Estimates for ideal, clean interfaces

| crystal | theory | remark | work of separation [J/m²] |
|---|---|---|---|
| P6/mmm HfB2(0001) on P4/nmm TmOI(001) | ML-predicted r2SCAN+rVV10 | this method failed a lab check: work of separation | 1.08 |